Machine-learning estimates, not calculations

Within ML-predicted r2SCAN+rVV10, BiF3(100) deposited on Ar(111) is found to have a work of separation of 0.18 J/m².

cubic La(100) deposited on HgIn(01-12) was studied in ML-predicted r2SCAN+rVV10, where its work of separation equals 2.18 J/m².

Within ML-predicted r2SCAN+rVV10, HfSi2(010) deposited on WC(10-10) is found to have a work of separation of 4.09 J/m².

Ti6Ge5(010) deposited on Cr3C(011) was studied in ML-predicted r2SCAN+rVV10, where its work of separation equals 4.92 J/m².

Within ML-predicted r2SCAN+rVV10, Sc3InN(110) deposited on Tc(10-11) is found to have a work of separation of 3.14 J/m².

LaRh2(111) deposited on Pt3Si(11-1) was studied in ML-predicted r2SCAN+rVV10, where its work of separation equals 3.5 J/m².

YGe(001) deposited on La4O4Se3(100) was studied in ML-predicted r2SCAN+rVV10 (remark: this method failed a lab check: work of separation), where its work of separation equals 1.15 J/m².

CuAl2(211) deposited on ThSe(100) was studied in ML-predicted r2SCAN+rVV10, where its work of separation equals 1.69 J/m².

Within ML-predicted r2SCAN+rVV10, MgPd(110) deposited on hexagonal Co(0001) is found to have a work of separation of 3.13 J/m².

F-43m ZnS(111)B on C2/m In2Ge2O7(010) was studied in ML-predicted r2SCAN+rVV10, where its work of separation equals 1.51 J/m².

NbB2(11-20) deposited on Fe(110) was studied in ML-predicted r2SCAN+rVV10, where its work of separation equals 4.39 J/m².

AuSn4(010) deposited on SrTe(100) was studied in ML-predicted r2SCAN+rVV10 (remark: this method failed a lab check: work of separation), where its work of separation equals 0.48 J/m².

Within ML-predicted r2SCAN+rVV10, HfN(100) deposited on CdZnTe2(001) [zincblende (100)] (remark: this method failed a lab check: work of separation) is found to have a work of separation of 1.23 J/m².

R-3m Sb(01-15) on P-6m2 WC(11-20) was studied in ML-predicted r2SCAN+rVV10, where its work of separation equals 2.16 J/m².

NbAu2(11-20) deposited on SrMoO4(001) was studied in ML-predicted r2SCAN+rVV10 (remark: this method failed a lab check: work of separation), where its work of separation equals 1.08 J/m².

Within ML-predicted r2SCAN+rVV10, AgMg(110) bonded to ScN(001) (remark: this method failed its lab check) is found to have a work of separation of 1.03 J/m².

Within ML-predicted r2SCAN+rVV10, BaGeF6(10-10) deposited on MgTe2(100) is found to have a work of separation of 0.4 J/m².

Rh(001) bonded to W2C(111) was studied in ML-predicted r2SCAN+rVV10 (remark: this method has passed no lab check, and failed one on pairs that react), where its work of separation equals 4.93 J/m².

Nb5Te4(110) deposited on fcc Co(110) was studied in ML-predicted r2SCAN+rVV10, where its work of separation equals 1.97 J/m².

Within ML-predicted r2SCAN+rVV10, AlAs(110) deposited on Ba2MgWO6(100) is found to have a work of separation of 1.08 J/m².

Within ML-predicted r2SCAN+rVV10, Ag2BaSnSe4(001) deposited on KF(100) is found to have a work of separation of 0.23 J/m².

Within ML-predicted r2SCAN+rVV10, CdAs2O6(10-11) deposited on Y2GeO5(20-1) is found to have a work of separation of 1.42 J/m².

Within ML-predicted r2SCAN+rVV10, Ni5Ge3(100) deposited on MnF2(110) (remark: this method failed a lab check: work of separation) is found to have a work of separation of 0.95 J/m².

ZrPtGe(100) deposited on cubic CuI(100) was studied in ML-predicted r2SCAN+rVV10 (remark: this method failed a lab check: work of separation), where its work of separation equals 1.72 J/m².